{"compound": "amorphous Si70Y30 oxynitride with 37% N", "method": "ML-DFT (r2SCAN)", "remark": "a learned potential made the glass", "formation energy per atom [eV per atom]": -2.4}
{"compound": "RbLi2Ga2(AlO3)3", "space_group": "P2/c, No. 13", "method": "ML-DFT (r2SCAN)", "electronic contribution to the dielectric constant": 2.9}
{"compound": "CsK2Br3", "space_group": "P-3m1, No. 164", "method": "ML-hybrid DFT (HSE06)", "estimated band-gap energy [eV]": 5.6}
{"compound": "amorphous B0.6Ga0.4O1.5 on monolayer WSe2", "method": "ML-r2SCAN with hybrid band edges", "remark": "a learned potential made the glass; this method failed a lab check", "ΔEc (B0.6Ga0.4O1.5 minus WSe2) [eV]": 0.8}
{"compound": "Fe2Co3Cu3Ge5Rh5C2", "space_group": "F-43m, No. 216", "method": "ML-DFT (r2SCAN)", "ωp [eV]": 2.4}
{"compound": "TiN(001) coating on MgWO4(010)", "method": "ML-r2SCAN+rVV10", "remark": "this method failed a lab check", "work of separation (WoS) [J/m²]": 0.8}
{"compound": "K2NaCrO4(101) surface", "space_group": "Fddd, No. 70", "system": "from the bulk band edges", "method": "ML-hybrid DFT (HSE06)", "ionization energy [eV]": 3.4}
{"compound": "β-AlGa0.75In0.25O3/β-AlGaO3 heterostructure, pseudomorphic on β-Al0.5Ga1.5O3(010)", "method": "an ML model of a dielectric-dependent hybrid+SOC", "remark": "this method failed a lab check", "band offset CBM(β-AlGaO3) − CBM(β-AlIn0.25Ga0.75O3) [eV]": 0.5}
{"compound": "XeF4(10-2) [P21/c]/La2Si2O7(011) [P21/c] heterojunction", "method": "ML-r2SCAN+rVV10 with HSE06 band edges", "band offset VBM(XeF4) − VBM(La2Si2O7) [eV]": -1.9}
{"compound": "Er2W4O11", "space_group": "P1, No. 1", "method": "ML-DFT (r2SCAN)", "electronic contribution to the dielectric constant": 6.5}
{"compound": "RaMg2Bi2PbF2", "space_group": "P3m1", "system": "Li on Mg's site, in the growth that favours it most", "method": "ML-r2SCAN+rVV10 with HSE06 band edges", "remark": "further charges may be stable", "formation energy with the Fermi level at midgap [eV]": 0.2}
{"compound": "Pt3Cu2(12-38) surface", "space_group": "R-3m, No. 166", "method": "ML-DFT (r2SCAN)", "surface formation energy [J/m²]": 1.7}
{"compound": "HfZrWC3", "space_group": "P63mc", "system": "C and Hf on each other's sites, charge: 0", "method": "ML-DFT (r2SCAN)", "close anti-site pair energy [eV]": 13.0}
{"compound": "SrAg2SnS4(001) surface", "space_group": "I222, No. 23", "method": "ML-r2SCAN+rVV10", "surface formation energy [J/m²]": 0.5}
{"compound": "CsRb2Ag3P2(010) surface", "space_group": "P-1, No. 2", "method": "ML-r2SCAN+rVV10", "ionization energy [eV]": 2.3}
{"compound": "monolayer WS2 covered by a-Pr0.6Al0.4O1.5", "method": "ML-r2SCAN with hybrid band edges", "remark": "a learned potential made the glass; this method failed a lab check; 4f levels left out", "ΔEc (Pr0.6Al0.4O1.5 minus WS2) [eV]": 3.1}
{"compound": "Na6Sr6MnCd2Ni5", "space_group": "P-3m1, No. 164", "method": "ML-DFT (r2SCAN)", "ΔHf [eV per atom]": 0.0}
{"compound": "Sc2LaS", "space_group": "R-3m, No. 166", "method": "ML-DFT (r2SCAN)", "ωp [eV]": 2.5}
{"compound": "IGaO4", "space_group": "I41md, No. 109", "system": "neutral vacancy on the O sublattice (VO), O-rich", "method": "ML-DFT (r2SCAN)", "defect formation energy [eV]": 1.6}
{"compound": "Mg3Nb/a-SiO2 interface", "method": "ML-DFT (r2SCAN)", "remark": "a learned potential made the glass; this method failed a lab check", "Φm,eff [eV]": 3.4}
{"compound": "NiAl(110) [Pm-3m]/Cu2MgSiSe4(010) [Pmn21] Schottky contact", "method": "ML-r2SCAN+rVV10 with HSE06 band edges", "remark": "this method failed a lab check", "barrier height ΦBn [eV]": 1.0}
{"compound": "Pd2PoTe", "space_group": "P-6m2, No. 187", "method": "ML-DFT (r2SCAN)", "ΔHf [eV per atom]": -0.3}
{"compound": "CdSe0.125S0.875/InP0.375As0.625 heterostructure, pseudomorphic on InP(110)", "method": "ML-HSE06+SOC", "remark": "this method failed a lab check", "band offset VBM(CdS0.875Se0.125) − VBM(InAs0.625P0.375) [eV]": -1.2}
{"compound": "Ni3RuSb3(10-1) surface", "space_group": "P21/m, No. 11", "method": "ML-DFT (r2SCAN)", "NH3 adsorption energy (r2SCAN) [eV]": -0.8}